Predictions of a model fitted to DFT

Within ML-r2SCAN with HSE06 band edges, a Be antisite on the Mg site (Be_{Mg}) in tetragonal Mg3BeSe4 [I-42m, tetragonal] (under the most favorable growth conditions for the defect) (remark: further charges may be stable) is found to have an E_form (EF at midgap) of 0.18 eV.